Estimates for ideal, clean interfaces

[estimated r2SCAN+rVV10] Cu2GeTe3(121)/V8N(100): ideal work of separation (W_sep) = 3.1 J/m²
[estimated r2SCAN+rVV10] MgBe2N2(10-11)/CaCrO4(101): ideal work of separation (W_sep) = 1.23 J/m²
[estimated r2SCAN+rVV10] SnF4(001)/PbCl2(100): ideal work of separation (W_sep) = 0.21 J/m²
[estimated r2SCAN+rVV10] NbSb2(20-1)/InBr(010) (remark: this method failed a lab check: work of separation): ideal work of separation (W_sep) = 0.54 J/m²
[estimated r2SCAN+rVV10] Hf2Ge(211)/Tm(0001): ideal work of separation (W_sep) = 2.87 J/m²
[estimated r2SCAN+rVV10] In(101)/La2Pd2O5(110) (remark: this method failed a lab check: work of separation): ideal work of separation (W_sep) = 1.23 J/m²
[estimated r2SCAN+rVV10] Fm-3m RbCl(100) on F-43m BAs(100): ideal work of separation (W_sep) = 0.37 J/m²
[estimated r2SCAN+rVV10] Co2Al9(001)/K2S(111) (remark: this method failed a lab check: work of separation): ideal work of separation (W_sep) = 0.47 J/m²
[estimated r2SCAN+rVV10] TiSi(001)/ZnSiN2(100) (remark: this method failed a lab check: work of separation): ideal work of separation (W_sep) = 2.12 J/m²
[estimated r2SCAN+rVV10] Fd-3m Ti2C(100) on I-42d AgAlSe2(101) (remark: this method failed a lab check: work of separation): ideal work of separation (W_sep) = 2.02 J/m²
[estimated r2SCAN+rVV10] Ca-terminated CaTiO3(010) (orthorhombic perovskite structure) covered by TiN(001) (remark: this method failed a lab check: a work of adhesion's change between two substrates): separation work = 0.95 J/m²
[estimated r2SCAN+rVV10] LaRu2(100)/La3TaO7(100) (remark: this method failed a lab check: work of separation): ideal work of separation (W_sep) = 2.34 J/m²
[estimated r2SCAN+rVV10] monoclinic MoO2(010)/B13C2(0001): ideal work of separation (W_sep) = 4.09 J/m²
[estimated r2SCAN+rVV10] Ta2C(0001)/Li(110): ideal work of separation (W_sep) = 2.36 J/m²
[estimated r2SCAN+rVV10] P6/mmm YB2(10-10) on Pm-3m HoTl(110): ideal work of separation (W_sep) = 3.28 J/m²
[estimated r2SCAN+rVV10] Fm-3m Th(100) on C2/c Nb2O5(111) (remark: this method failed a lab check: work of separation): ideal work of separation (W_sep) = 2.93 J/m²
[estimated r2SCAN+rVV10] ZrGe2(001)/ThGe(100): ideal work of separation (W_sep) = 1.76 J/m²
[estimated r2SCAN+rVV10] InF3(10-14)/Ba4Sb2O(001): ideal work of separation (W_sep) = 1.78 J/m²
[estimated r2SCAN+rVV10] WC(11-20)/SrCaGe(001) (remark: this method failed a lab check: work of separation): ideal work of separation (W_sep) = 2.24 J/m²
[estimated r2SCAN+rVV10] IrGe4(0001)/FePt(101): ideal work of separation (W_sep) = 2.77 J/m²
[estimated r2SCAN+rVV10] Pm-3m TaIr3(100) on P21/m Nb2Se3(10-1): ideal work of separation (W_sep) = 2.13 J/m²
[estimated r2SCAN+rVV10] AgLaOS(102)/NdPdBi(110): ideal work of separation (W_sep) = 1.41 J/m²
[estimated r2SCAN+rVV10] NiMnSb(100)/PdCoO2(01-12): ideal work of separation (W_sep) = 2.64 J/m²
[estimated r2SCAN+rVV10] V3B2(110)/HfH2(101): ideal work of separation (W_sep) = 3.63 J/m²
[estimated r2SCAN+rVV10] I41/amd Mo2N(100) on R-3m Bi4Te3(10-14) (remark: this method failed a lab check: work of separation): ideal work of separation (W_sep) = 1.48 J/m²
[estimated r2SCAN+rVV10] I4/mcm Ta2Ni(110) on Pnnm PtGe2(110): ideal work of separation (W_sep) = 4.11 J/m²
[estimated r2SCAN+rVV10] C2/m Sr2Ru3O10(10-1) on Pnnm CrB4(101): ideal work of separation (W_sep) = 3.39 J/m²
[estimated r2SCAN+rVV10] Ni3C(10-14)/ScSi(010): ideal work of separation (W_sep) = 3.98 J/m²
[estimated r2SCAN+rVV10] AlPO4(10−12) (berlinite structure) covered by Fe(110) (remark: this method failed a lab check: a work of adhesion's change between two substrates): separation work = 1.43 J/m²
[estimated r2SCAN+rVV10] LaSn3(110)/PtSb(10-11): ideal work of separation (W_sep) = 2.07 J/m²
[estimated r2SCAN+rVV10] HfO2(100) (polar orthorhombic hafnia structure) covered by V(110) (remark: this method failed a lab check: a work of adhesion's change between two substrates): separation work = 2.78 J/m²
[estimated r2SCAN+rVV10] Pd3Te2(110)/CaZn2P2(0001) (remark: this method failed a lab check: work of separation): ideal work of separation (W_sep) = 1.24 J/m²